| Crystal | Space group | Case | Functional | Remark | Result |
|---|---|---|---|---|---|
| Cu2CoTeO6 | C2/c | - | ML-r2SCAN+U | without LO-TO splitting | highest zone-center phonon 711 cm-1 |
| B2 NdCd (100)/orthorhombic SnS (100) stack | - | - | ML-r2SCAN+rVV10 with HSE06 band edges | this method failed a lab check; 4f levels left out | electron barrier 0.14 eV |
| tetragonal Sr<sub>3</sub>Mg<sub>12</sub>Sc<sub>13</sub>Te<sub>4</sub>Pt<sub>4</sub> | I4/mcm, #140 | neutral Sr vacancy, Sr-rich | ML-r²SCAN | - | formation energy 1.91 eV |
| rhombohedral La<sub>9</sub>Y<sub>3</sub>Cr<sub>4</sub>O<sub>24</sub> | R-3, #148 | - | ML-r2SCAN+U | - | predicted band gap 3.17 eV |